Task: estimate the ML-r2SCAN+rVV10 with HSE06 band edges result for PdTe₂/1L-ZrSe₂ (remark: this method failed a lab check).
Answer: Schottky barrier Φ_n 0.26 eV

Q: What does ML-HSE06 give for Ni₃SiO₅ in I4₁/acd, No. 142?
A: The predicted energy band gap is 4.48 eV.

Task: estimate the ML-r2SCAN with HSE06's shift result for amorphous Co63Nb37 oxide (remark: a learned potential made the glass; this method failed a lab check).
Answer: predicted optical band gap (Tauc) 3.98 eV

Q: What does ML-r2SCAN+rVV10 give for CsKRb₂Na₂AsP in Fm-3m, No. 225?
A: The effective mass (holes) is 1.59 m_e.

Q: What does ML-r2SCAN+rVV10 give for the tetragonal In(101)/monoclinic InGa₃N₄(010) [wurtzite (11-20)] interface (remark: this method failed a lab check)?
A: The interfacial work of separation is 1.32 J m⁻².

Q: What does ML-r²SCAN give for Ni₃Ag₇ in Im-3m, No. 229?
A: The K_0 is 124 GPa.

Q: What does ML-r2SCAN+rVV10 give for amorphous Sn37Si5Te58 (remark: a learned potential made the glass)?
A: The density (d) is 5.69 g/cm³.

Task: estimate the ML-r²SCAN result for CdB₂PdO₅ in P4/mbm, No. 127.
Answer: average lattice thermal conductivity κ_L at room temperature without isotope scattering (Boltzmann transport equation, r2SCAN) 7.4 W/(m·K)

Task: estimate the ML-r²SCAN result for Ca₃Mg₇Rh₄ in Cm, No. 8.
Answer: shear modulus μ 25.9 GPa

Q: What does ML-r²SCAN give for Sr₉Zr₁₅Ge₃Mo₁₅C in P-6m2, No. 187?
A: The plasma energy is 2.09 eV.

Q: What does ML-r²SCAN give for the (3 1 0) surface of BaIr₄Ge₄ in I4/m, No. 87?
A: The γ_surf is 1.10 J m⁻².

Task: estimate the ML-r2SCAN+rVV10 result for Ca₂YInTe₄ in P2/m, No. 10.
Answer: formation energy -1.50 eV per atom

Task: estimate the ML-r²SCAN result for the Ti₃Ir/Ge(110) interface.
Answer: energy per unit interface area 0.14 J m⁻²

Task: estimate the ML-r2SCAN+U result for Y₅Os₂O₁₂ in Pmn2₁, No. 31.
Answer: K_0 158 GPa

Q: What does ML-r²SCAN give for Cd3InAsSe2S in P2 (at 300 K)?
A: The isotopically pure lattice thermal conductivity is 5.2 W/(m·K).

Task: estimate the ML-HSE06 result for the Ge self-interstitial (Geᵢ) in Ge₂MoO₆ in P4₂/mnm, No. 136 (remark: further charges may be stable).
Answer: (+/0) charge transition level above the VBM 2.01 eV

Q: What does ML-r2SCAN+rVV10 give for KAu₁₁Ga₂₀ in P4/mmm, No. 123?
A: The K_0 is 82 GPa.

Q: What does ML-RPBE give for the (0 1 -1) surface of Zr₆ZnN in P-1, No. 2?
A: The RPBE-calculated hydrogen adsorption energy ΔE_H* is -1.08 eV.

Task: estimate the ML-r2SCAN with hybrid band edges result for the 4H-SiC/a-In₀.₈Si₀.₂O₁.₆ interface (remark: a learned potential made the glass; this method failed a lab check).
Answer: electron tunneling barrier -1.81 eV

Q: What does ML-r2SCAN, from the Fermi surface give for TiPo in Fm-3m, No. 225?
A: The average plasma frequency is 2.68 eV.

Task: estimate the ML-r²SCAN result for BaSrPIO₄ in P2₁/c, No. 14.
Answer: electronic contribution to the dielectric constant 3.13

Q: What does ML-r²SCAN give for KYCdSe₃ in Cmcm, No. 63?
A: The predicted energy band gap is 2.58 eV.

Q: What does ML-r²SCAN give for a neutral Zn vacancy (V_{Zn}) in NiZnO₂ in P3m1, No. 156 (Zn-rich growth conditions)?
A: The formation enthalpy is 4.72 eV.

Q: What does ML-HSE06 on a learned potential's paths give for vanadium vacancy hopping in V₄Cr₂WO₁₂ in R-3m, No. 166 (ion charge: 1, path: the easiest)?
A: The E_mig is 1.91 eV.